Estimates from a network trained on simulations (not calculations)

We ran ML-r2SCAN meta-GGA on hexagonal Pr$_4$N$_3$Br [P6$_3$/mmc, No. 194] and found that its phonon-limited resistivity at 300 K is 96 μΩ cm.